Estimated by a model fitted to DFT

Q: What does ML-predicted HSE06 give for La on the Hf site paired with a Be atom at an interstitial site in monoclinic HfO2?
A: The binding energy for E_F pinned at mid-gap is 0.7 eV.

Q: What does surrogate HSE06 give for a complex of Zn in place of one Sn atom and a C interstitial in tetragonal rutile SnO2?
A: The pair binding energy at total charge +3 is 3.67 eV.

Q: What does surrogate HSE06 give for a single Pd atom replacing Si and the Cu interstitial on neighbouring sites in diamond cubic Si?
A: The binding energy, neutral complex from neutral partners is 1.05 eV.

Task: estimate the ML-estimated HSE06 result for an interstitial Cu atom as a nearest neighbour of the O monovacancy in alpha-quartz SiO2.
Answer: charge-conserving binding energy for v_O(0) + Cu_i(-1) → v_O–Cu_i(-1) 0.89 eV

Q: What does estimated HSE06 give for Nb at a Sn site paired with a Cr_i interstitial in alpha-SnO (P4/nmm)?
A: The binding energy (Fermi level at the valence band's top) is -0.46 eV.

Q: What does estimated HSE06 give for Ge on Al's site next to Sn on Al's site in α-Al2O3?
A: The association energy for Ge_Al(-1) + Sn_Al(-1) → Ge_Al–Sn_Al(-2) is 0.09 eV.

Q: What does ML-estimated HSE06 give for the P_C-Na_i pair in 4H-SiC?
A: The binding energy (Fermi level at the conduction band's bottom) is 0.05 eV.

Q: What does ML-predicted HSE06 give for Zr on Ga's site next to interstitial Ga in hexagonal GaN?
A: The binding energy associated with Zr_Ga(+1) + Ga_i(+1) + e⁻ → Zr_Ga–Ga_i(+1) is 0.38 eV.